{"compound": "amorphous SiBAlOxNy (Si:B:Al = 74:19:7, O:N = 57:43)", "method": "ML-r2SCAN with HSE06's shift", "remark": "a learned potential made the glass; this method failed a lab check", "estimated Eg (Tauc) [eV]": 5.2}
{"compound": "amorphous Nb54Ti21Se17Si8 oxide", "method": "ML-r2SCAN with HSE06's shift", "remark": "a learned potential made the glass; this method failed a lab check", "estimated Eg (Tauc) [eV]": 4.1}
{"compound": "amorphous Ta₀.₄₂Hf₀.₃₆Al₀.₁₆La₀.₀₆O₂.₁", "method": "ML-r2SCAN with HSE06's shift", "remark": "a learned potential made the glass; this method failed a lab check", "estimated Eg (Tauc) [eV]": 4.9}
{"compound": "amorphous Sc₀.₅₅B₀.₂₅Ti₀.₂O₁.₆", "method": "ML-r2SCAN with HSE06's shift", "remark": "a learned potential made the glass; this method failed a lab check", "estimated Eg (Tauc) [eV]": 4.5}
{"compound": "amorphous Hf80Lu20 oxide", "method": "ML-r2SCAN with HSE06's shift", "remark": "a learned potential made the glass; this method failed a lab check", "estimated Eg (Tauc) [eV]": 5.5}
{"compound": "amorphous Si₀.₅₃Al₀.₂₈Mg₀.₁₉O₁.₆₇", "method": "ML-r2SCAN with HSE06's shift", "remark": "a learned potential made the glass; this method failed a lab check", "estimated Eg (Tauc) [eV]": 6.2}
{"compound": "amorphous Sn₀.₅₆Zn₀.₂₁Ge₀.₁₈Hf₀.₀₅O₁.₇₉", "method": "ML-r2SCAN with HSE06's shift", "remark": "a learned potential made the glass; this method failed a lab check", "estimated Eg (Tauc) [eV]": 2.6}
{"compound": "amorphous SiSrOxNy (Si:Sr = 86:14, O:N = 67:33)", "method": "ML-r2SCAN with HSE06's shift", "remark": "a learned potential made the glass; this method failed a lab check", "estimated Eg (Tauc) [eV]": 5.3}
{"compound": "amorphous Hf₀.₅₉La₀.₂₆Al₀.₁₅O₁.₇₉₅", "method": "ML-r2SCAN with HSE06's shift", "remark": "a learned potential made the glass; this method failed a lab check", "estimated Eg (Tauc) [eV]": 5.6}
{"compound": "amorphous Sn₀.₇Ga₀.₁₆Hf₀.₁₄O₁.₉₂", "method": "ML-r2SCAN with HSE06's shift", "remark": "a learned potential made the glass; this method failed a lab check", "estimated Eg (Tauc) [eV]": 2.7}
{"compound": "amorphous Co58Bi25Sc10Al7 oxide", "method": "ML-r2SCAN with HSE06's shift", "remark": "a learned potential made the glass; this method failed a lab check", "estimated Eg (Tauc) [eV]": 3.6}
{"compound": "amorphous In₀.₂₄Si₀.₀₈Te₀.₁₆Se₀.₅₂", "method": "ML-r2SCAN with HSE06's shift", "remark": "a learned potential made the glass; this method failed a lab check", "estimated Eg (Tauc) [eV]": 1.2}
{"compound": "amorphous Ge₀.₃₂Se₀.₄₅S₀.₂₃", "method": "ML-r2SCAN with HSE06's shift", "remark": "a learned potential made the glass; this method failed a lab check", "estimated Eg (Tauc) [eV]": 1.7}
{"compound": "amorphous Ga43Zr33Ta24 oxide", "method": "ML-r2SCAN with HSE06's shift", "remark": "a learned potential made the glass; this method failed a lab check", "estimated Eg (Tauc) [eV]": 4.9}
{"compound": "amorphous Si46B34P20 oxide", "method": "ML-r2SCAN with HSE06's shift", "remark": "a learned potential made the glass; this method failed a lab check", "estimated Eg (Tauc) [eV]": 7.9}
{"compound": "amorphous Mg31Te69", "method": "ML-r2SCAN with HSE06's shift", "remark": "a learned potential made the glass; this method failed a lab check", "estimated Eg (Tauc) [eV]": 1.4}
{"compound": "amorphous Ta₀.₉Al₀.₁O₂.₄", "method": "ML-r2SCAN with HSE06's shift", "remark": "a learned potential made the glass; this method failed a lab check", "estimated Eg (Tauc) [eV]": 4.7}
{"compound": "amorphous Ge77Hf23 oxynitride with 70% N", "method": "ML-r2SCAN with HSE06's shift", "remark": "a learned potential made the glass; this method failed a lab check", "estimated Eg (Tauc) [eV]": 3.1}
{"compound": "amorphous Lu oxynitride with 48% N", "method": "ML-r2SCAN with HSE06's shift", "remark": "a learned potential made the glass; this method failed a lab check", "estimated Eg (Tauc) [eV]": 3.0}
{"compound": "amorphous Lu₀.₇₃Si₀.₂₁Zn₀.₀₆O₁.₅₇₅", "method": "ML-r2SCAN with HSE06's shift", "remark": "a learned potential made the glass; this method failed a lab check", "estimated Eg (Tauc) [eV]": 5.1}
{"compound": "amorphous LaLuOxNy (La:Lu = 78:22, O:N = 88:12)", "method": "ML-r2SCAN with HSE06's shift", "remark": "a learned potential made the glass; this method failed a lab check", "estimated Eg (Tauc) [eV]": 3.3}
{"compound": "a-(HfO2)0.837(B2O3)0.105(La2O3)0.058", "method": "ML-r2SCAN with HSE06's shift", "remark": "a learned potential made the glass; this method failed a lab check", "estimated Eg (Tauc) [eV]": 5.6}
{"compound": "amorphous Ge₀.₀₅Sb₀.₃₅Te₀.₁₅S₀.₄₅", "method": "ML-r2SCAN with HSE06's shift", "remark": "a learned potential made the glass; this method failed a lab check", "estimated Eg (Tauc) [eV]": 1.3}
{"compound": "amorphous SiTiOxNy (Si:Ti = 92:8, O:N = 40:60)", "method": "ML-r2SCAN with HSE06's shift", "remark": "a learned potential made the glass; this method failed a lab check", "estimated Eg (Tauc) [eV]": 3.5}